Estimates, from a fitted model

Columns: ML-estimated elastic constant c11 [gigapascals]; ML-estimated formation enthalpy [eV per atom]; ML-estimated thermal conductivity κ [W/m·K]
I4/mcm Tl0.8Li0.2InS2 57, -0.70, 0.67
SrBrCl 62, -2.71, 1.10
LiBrO$_3$ 67, -0.74, 1.43
F$_4$FeHg 130, -2.04, 1.48
Mn$_{0.7}$P$_{1.3}$ 330, -0.45, 11.9
KCl$_{0.2}$Br$_{0.8}$ 36, -2.08, 2.81
Tm$_2$Fe$_2$Cl$_4$O$_{15}$ 90, -1.13, 2.30
Si$_{0.92}$Sn$_{0.08}$ 150, -0.01, 24.9
I4/mcm Rb0.94Na0.06BrF4 25, -1.68, 0.67
Cr$_3$Au 270, 0.10, 6.7
ScTlPd$_3$ 190, -0.70, 22.2
Ti(WO4)2 150, -2.46, 3.70
Pb$_{0.72}$Bi$_{0.28}$ 53, -0.05, 10.6
R$\bar{3}$ MoCl$_6$ 18, -0.87, 1.40
Fm-3m Fe0.3Mn0.7 170, -0.04, 11.9
HfNbRu 290, -0.45, 20.1